Properties predicted by machine learning for possibly hypothetical materials (not first-principles results):

According to ML-r²SCAN, Sr6Am2O(10-1) surface [P2_1/c] has a work function of 2.5 eV.
At the ML-r²SCAN level, an YIr2 contact on O-terminated diamond(001) shows an interface energy of -3.0 J/m².
At the ML-r2SCAN+rVV10 level, a neutral sulfur vacancy in Lu2SnS4 [I-4] (S-rich) shows a formation energy of 3.4 eV.
According to ML-r2SCAN+rVV10 with HSE06 band edges, SnSe(100) (Pnma) covered by CoSn2(110) (remark: this method failed a lab check) has an electron barrier of 0.4 eV.
At the ML-r²SCAN level, a neutral sulfur vacancy in CaGa2SiS6 [P1] (S-rich) shows a formation energy of 2.2 eV.
According to ML-r²SCAN, an amorphous SiO2–HfO2 dielectric stack incorporating a layer of Bi–V–O with cation fractions of 75% Bi and 25% V (remark: a learned potential made the glass; this method failed a lab check; the HfO2 is largely crystalline) has a threshold shift of -0.59 V.
At the ML-r2SCAN+rVV10 level, Si33.1Ti5.4O30.8N30.8 glass (remark: a learned potential made the glass) shows a Young's modulus of 154 GPa.
At the ML-r²SCAN level, Pd and Ce on each other's sites in CePd3In2 [R3m] (charge: 0) shows an energy to exchange two nearby atoms of 1.9 eV.